crystal  functional  remark  work of separation [J/m²]
Os(0001) deposited on Zr-terminated CaZrO3(010) (orthorhombic perovskite structure)  ML-r2SCAN+rVV10  this method failed a lab check  1.77
Ir(001) on KMgF3(110) (cubic perovskite structure)  ML-r2SCAN+rVV10  this method failed a lab check  0.69
Co(0001) deposited on Hf-terminated HfB2(0001) (aluminium diboride structure)  ML-r2SCAN+rVV10  this method failed a lab check  5.00
CuZn(110) deposited on Sr-terminated SrZrO3(010) (orthorhombic perovskite structure)  ML-r2SCAN+rVV10  this method failed a lab check  0.91
Mo(110) deposited on ZrO2(001) (tetragonal zirconia structure)  ML-r2SCAN+rVV10  this method failed a lab check  2.17
Ir(001) deposited on TaC(001) (rock salt structure)  ML-r2SCAN+rVV10  this method failed a lab check  4.20
Re(0001) on B-ended ScB2(11−21) (aluminium diboride structure)  ML-r2SCAN+rVV10  this method failed a lab check  5.08
Ni(111) deposited on TaC(001) (rock salt structure)  ML-r2SCAN+rVV10  this method failed a lab check  3.42
CuAu(101) deposited on RuB2(110) (ruthenium diboride structure)  ML-r2SCAN+rVV10  this method failed a lab check  2.91
Cu(111) deposited on InTaO4(−111) (wolframite structure)  ML-r2SCAN+rVV10  this method failed a lab check  1.16
Cu(111) deposited on NaF(110) (rock salt structure)  ML-r2SCAN+rVV10  this method failed a lab check  0.54
Ir(111) deposited on YF3(001) (β-YF3 structure)  ML-r2SCAN+rVV10  this method failed a lab check  0.69
Sn(100) deposited on Ta3N5(011) (pseudobrookite structure)  ML-r2SCAN+rVV10  this method failed a lab check  0.77
CuAu(101) deposited on GeO2(100) (rutile structure)  ML-r2SCAN+rVV10  this method failed a lab check  0.56
Rh(111) on IrSi(010) (MnP structure)  ML-r2SCAN+rVV10  this method failed a lab check  4.54
Al3Sc(111) deposited on ZrO2(111) (baddeleyite structure)  ML-r2SCAN+rVV10  this method failed a lab check  1.16
Mo(110) deposited on TiAl-terminated Ti3AlN(001) (antiperovskite structure)  ML-r2SCAN+rVV10  this method failed a lab check  3.97
TiN(001) deposited on LaGaO3(120) (orthorhombic perovskite structure)  ML-r2SCAN+rVV10  this method failed a lab check  1.24
TiAl(101) deposited on PbF2(111) (fluorite structure)  ML-r2SCAN+rVV10  this method failed a lab check  1.32
Ga(010) deposited on TiSi2(111) (C54 structure)  ML-r2SCAN+rVV10  this method failed a lab check  1.74
Rh(001) deposited on VC(001) (rock salt structure)  ML-r2SCAN+rVV10  this method failed a lab check  3.85
Na(110) deposited on HfSiO4(101) (zircon structure)  ML-r2SCAN+rVV10  this method failed a lab check  1.07
Pt(111) deposited on La-terminated La2SiO5(010) (X1 oxyorthosilicate structure)  ML-r2SCAN+rVV10  this method failed a lab check  1.07
V(110) deposited on BN(110) (zinc blende structure)  ML-r2SCAN+rVV10  this method failed a lab check  3.52
Pb(111) deposited on YB6(111) (calcium hexaboride structure)  ML-r2SCAN+rVV10  this method failed a lab check  0.78
In(101) deposited on Y2Si2O7(110) (thortveitite structure)  ML-r2SCAN+rVV10  this method failed a lab check  0.55
Ca(001) deposited on Li-terminated LiAlO2(101) (γ-LiAlO2 structure)  ML-r2SCAN+rVV10  this method failed a lab check  0.83
Os(0001) on TaN(11−20) (ε-TaN structure)  ML-r2SCAN+rVV10  this method failed a lab check  3.11
CuZn(110) deposited on Li-terminated LiAlO2(101) (γ-LiAlO2 structure)  ML-r2SCAN+rVV10  this method failed a lab check  0.62
Pb(111) deposited on BaF2(110) (fluorite structure)  ML-r2SCAN+rVV10  this method failed a lab check  0.27
In(101) deposited on Ga2O3(0001) (corundum structure)  ML-r2SCAN+rVV10  this method failed a lab check  0.95
Ru(0001) deposited on WC-terminated W2C(110) (ζ-Fe2N structure)  ML-r2SCAN+rVV10  this method failed a lab check  4.96